ML-DFT (r2SCAN) predicts that the (111) surface of IrPdGa3 in Cmcm has a work function of 4.45 eV.
ML-DFT (r2SCAN) predicts that the N4 Sc1 Ti3 (001) surface in Cmmm has a work function of 2.47 eV.